ML estimates for real and hypothetical materials (not first-principles results):

Q: What does ML-r2SCAN meta-GGA give for Mg₃Be₄Te₇(101̄) (space group P2₁) (from the bulk band edges)?
A: The valence band maximum below the vacuum level is 5.65 eV.

Q: What does ML-r2SCAN+rVV10 give for TlRuCl₆(001) (space group P4̄m2) (from the bulk band edges)?
A: The valence band maximum below the vacuum level is 6.99 eV.

Q: What does ML-r2SCAN+rVV10 give for the (001) surface of SrSiS3 (space group C2/m) (from the bulk band edges)?
A: The valence band maximum below the vacuum level is 5.46 eV.

Q: What does ML-r2SCAN meta-GGA give for lead(II) selenate(101̄0) (space group P321) (from the bulk band edges)?
A: The valence band maximum below the vacuum level is 7.72 eV.

Task: estimate the ML-r2SCAN meta-GGA result for the (110) surface of Ba3MoO5 (space group I4/mmm) (from the bulk band edges).
Answer: valence band maximum below the vacuum level 2.61 eV

Q: What does ML-HSE06 hybrid DFT give for lutetium dititanate(001) (space group P2₁) (from the bulk band edges)?
A: The valence band maximum below the vacuum level is 7.87 eV.

Task: estimate the ML-HSE06 hybrid DFT result for diphosphorus triselenide(101) (space group Pnma) (from the bulk band edges).
Answer: valence band maximum below the vacuum level 5.65 eV

Q: What does ML-HSE06 hybrid DFT give for LiTiVO₄(130) (space group Cmcm) (from the bulk band edges)?
A: The valence band maximum below the vacuum level is 5.41 eV.

Q: What does ML-r2SCAN meta-GGA give for La₂PCl₃(110) (space group Ibam) (from the bulk band edges)?
A: The valence band maximum below the vacuum level is 5.06 eV.

Q: What does ML-HSE06 hybrid DFT give for the (001) surface of ScCuPtS3 (space group P212121) (from the bulk band edges)?
A: The valence band maximum below the vacuum level is 6.29 eV.

Q: What does ML-r2SCAN meta-GGA give for the (0001) surface of LiTi2N3 (space group P-3m1) (from the bulk band edges)?
A: The valence band maximum below the vacuum level is 2.59 eV.

Task: estimate the ML-r2SCAN+U result for Mg₇PtMo₁₆O₃₂(331̄) (space group C2/c) (from the bulk band edges).
Answer: valence band maximum below the vacuum level 4.55 eV